formula  space group  case  functional  remark  result
Sn in Rh at 900 K  -  -  ML-DFT-r2SCAN  -  grain boundary segregation free energy -0.52 eV
IrCu$_{17}$MnMg$_8$LaO$_{30}$  P-1, triclinic  -  ML-r²SCAN+U  -  enthalpy of formation -1.58 eV atom⁻¹
SrGe$_2$O$_5$  Cmce, orthorhombic  (001) face, from the bulk band edges  ML-DFT-HSE06  -  ionisation energy 6.14 eV
ScNi$_2$Ga on InGaP$_2$(001)  -  -  ML-r²SCAN with HSE06 band edges  this method failed a lab check  n-type Schottky barrier height 0.54 eV